Machine-learning estimates, not calculations

I4/m Ti5Se4(100) on P6/mmm YCu5(11-21) by ML-r²SCAN+rVV10 → W_sep 1.27 J/m2